orthorhombic Cu5AgIn6 (Cmmm, no. 65)
functional: ML-r2SCAN
plasma frequency: 7.5 eV

monoclinic Fe7Co12Si5 (C2/m, no. 12)
functional: ML-r2SCAN
plasma frequency: 4.9 eV

La8Hf (I4/mmm)
functional: ML-r2SCAN
plasma frequency: 3.3 eV

Nb5CuSnW3 (Pm-3m)
functional: ML-r2SCAN
plasma frequency: 3.9 eV

hexagonal Zr6MnAl2 (P-62m, no. 189)
functional: ML-r2SCAN
plasma frequency: 2.6 eV

rhombohedral K2Mg2Zn15 (R-3m, no. 166)
functional: ML-r2SCAN
plasma frequency: 4.6 eV

hexagonal Pt3GaSi4 (P63/mmc, no. 194)
functional: ML-r2SCAN
plasma frequency: 5.3 eV

rhombohedral Sc7Ti2Ga3Ag4 (R-3m, no. 166)
functional: ML-r2SCAN
plasma frequency: 1.7 eV

Cu2SbRuF11 (P-1)
functional: ML-r2SCAN
plasma frequency: 0.6 eV

trigonal AgPoF6 (P-31c, no. 163)
functional: ML-r2SCAN
plasma frequency: 1.3 eV

tetragonal CsIr4Al3Ge (P4/nmm, no. 129)
functional: ML-r²SCAN+rVV10
plasma frequency: 3.5 eV

Sr7Zr28Ta4Cr3Pd28 (Pmm2)
functional: ML-r2SCAN
plasma frequency: 2.3 eV